ML estimates for materials that may not exist (not calculations).

With ML-r²SCAN, we obtain for orthorhombic CaO<sub>5</sub>Ti<sub>2</sub> (No. 63) an energy separation between the two lowest conduction bands of 0.06 eV. Calculations on monoclinic F<sub>5</sub>GaNi (No. 15) with ML-r2SCAN+U yield a highest magnetic moment on any atom of 1.76 μ_B. Calculations on Pnma Co<sub>2</sub>Si(001) covered by I4/mmm MoSi<sub>2</sub>(001) with ML-r2SCAN+rVV10 yield a work function difference (MoSi<sub>2</sub> minus Co<sub>2</sub>Si) of -0.17 eV. Calculations on a Cl-on-S substitution in orthorhombic HfMgS<sub>5</sub>Sr<sub>2</sub> (No. 36) with ML-r2SCAN with HSE06 band edges (remark: further charges may be stable) yield a (0/-) thermodynamic transition level below the conduction band edge of 0.01 eV.